ML-r2SCAN+rVV10 gives triclinic C28H16Br4Se2S2 in No. 2 a distance to the next valence band of 0.08 eV.

ML-r2SCAN+U+rVV10 gives ReNCl4 in P-1 a distance to the next valence band of 0.02 eV.

ML-r2SCAN+rVV10 gives trigonal Mg2Ga4O2S5Cl2 in No. 156 a distance to the next valence band of 0.00 eV.

ML-r2SCAN+rVV10 predicts that rhombohedral Zn2SeBr2 in No. 166 has a distance to the next valence band of 0.00 eV.

ML-r2SCAN+rVV10 predicts that tetragonal Ga2SnTe in No. 122 has a distance to the next valence band of 0.00 eV.

ML-r2SCAN gives tetragonal Ag5AuCl8 in No. 82 a distance to the next valence band of 0.03 eV.

ML-r2SCAN predicts that triclinic V2Ga2FeAgO10 in No. 2 has a distance to the next valence band of 0.03 eV.

ML-r2SCAN+rVV10 predicts that orthorhombic Ag2ZnTeBr2 in No. 36 has a distance to the next valence band of 0.02 eV.

ML-r2SCAN+rVV10 gives monoclinic K4As2S5 in No. 8 a distance to the next valence band of 0.13 eV.

ML-r2SCAN+rVV10 predicts that C21H44ScZn3Si2 in P1 has a distance to the next valence band of 0.38 eV.

ML-r2SCAN gives cubic Dy3In5O12 in No. 230 a distance to the next valence band of 0.00 eV.

ML-r2SCAN+rVV10 predicts that monoclinic CsClP2Se2S5 in No. 5 has a distance to the next valence band of 0.08 eV.